{"compound": "Ba2SnTe3", "space_group": "P-3m1", "method": "ML-r2SCAN+rVV10", "in-plane (ab) electron effective mass [mₑ]": 0.256}
{"compound": "Y4CuSeO6", "space_group": "P-1", "method": "ML-DFT-r2SCAN", "energy separation to the next conduction band of the same spin [eV]": 2.57}
{"compound": "Sr4FeNbO8", "space_group": "Cmmm", "method": "ML-r2SCAN+U shifted to the HSE06 gap", "Δn(λ → ∞)": 0.0247}
{"compound": "KVPSe5", "space_group": "C2/m", "method": "ML-r2SCAN+rVV10", "hole DOS effective mass [mₑ]": 3.39}
{"compound": "Cu2Sc2O5", "space_group": "R3m", "method": "ML-DFT-r2SCAN", "peak electromechanical coupling k² of the shear thickness mode [%]": 0.2}
{"compound": "NaFeMoO5", "space_group": "P3m1", "method": "ML-r2SCAN+U", "bandgap pressure coefficient αP [meV/GPa]": -11}
{"compound": "CaY2O4", "space_group": "Pnma", "system": "N_O defect", "method": "ML-DFT-HSE06", "remark": "further charges may be stable", "(0/1−) charge transition level below the CBM [eV]": 3.29}
{"compound": "Ag(001) deposited on SrO-terminated cubic perovskite-type SrTiO3(001)", "method": "ML-r2SCAN+rVV10", "film–substrate separation [angstrom]": 2.70}
{"compound": "Cu2ZnGeSeS3", "space_group": "P1", "system": "Ni_Zn defect", "method": "ML-DFT-HSE06", "remark": "further charges may be stable", "(0/1−) charge transition level below the CBM [eV]": 0.45}
{"compound": "KLa(CO3)F", "space_group": "P21/c", "method": "ML-DFT-r2SCAN", "electron density-of-states effective mass [mₑ]": 10.8}
{"compound": "Zr3AuC", "space_group": "Pm-3m", "method": "ML-DFT-r2SCAN", "color coordinate L*": 75.5}
{"compound": "Na2BeZn4GeO8", "space_group": "R3m", "system": "calculated at 300 K", "method": "ML-DFT-r2SCAN", "cutoff frequency for 50% of the phonon heat transport [cm⁻¹]": 70.1}
{"compound": "PaO(PO4)", "space_group": "C2/c", "method": "ML-DFT-r2SCAN", "predicted smallest valence-to-conduction band separation at the same k-point [eV]": 3.39}
{"compound": "Ba3ScB9O18", "space_group": "P63/m", "method": "ML-DFT-r2SCAN", "energy separation ΔE to the next valence band [eV]": 0.001}
{"compound": "Y5Rh2Bi", "space_group": "I4/mcm", "method": "ML-DFT-r2SCAN", "ε2 at 5 eV excluding the intraband (Drude) term": 7.46}
{"compound": "Sr15Mn2B7I7O21F6", "space_group": "P4/nmm", "method": "ML-r2SCAN+U and HSE06", "frequency of the highest polar LO mode [cm⁻¹]": 1373}
{"compound": "SrLiYZrTl2Te6", "space_group": "P21/m", "method": "ML-r2SCAN+rVV10", "bandgap pressure coefficient αP [meV/GPa]": -119}
{"compound": "Ca6AgGe2RhS10", "space_group": "P212121", "method": "ML-r2SCAN+rVV10", "net magnetization [μB/atom]": 0.000}
{"compound": "Mg4Zn8Ag2Pt3Au", "space_group": "Amm2", "method": "ML-DFT-r2SCAN", "average interband ε₂ between 800 and 2500 nm": 50.9}
{"compound": "Mg2Co3Ga", "space_group": "P63/mmc", "method": "ML-DFT-r2SCAN", "bulk modulus under hydrostatic loading [GPa]": 112}
{"compound": "LiVTeO6", "space_group": "R3", "method": "ML-r2SCAN shifted to the HSE06 gap", "real part of the refractive index at 589 nm with the electric field perpendicular to c": 2.47}
{"compound": "PaVO5", "space_group": "P4/n", "method": "ML-DD-r2SCANH with spin-orbit coupling", "Eg^dir − Eg (DD-r2SCANH) [eV]": 0.029}
{"compound": "V4P3S", "space_group": "Pmm2", "method": "ML-DFT-r2SCAN", "⟨ωph⟩ [cm⁻¹]": 284}
{"compound": "PI3Cl8", "space_group": "P-1", "method": "ML-r2SCAN+rVV10", "predicted Eg (with SOC) [eV]": 1.34}